# Output of a DFT surrogate for known or invented materials

Within ML-r2SCAN with HSE06's shift, amorphous 55.6SiO$_2$·33.3SrO·11.1B$_2$O$_3$ (remark: a learned potential made the glass; this method failed a lab check) is found to have an estimated Tauc gap of 6.46 eV.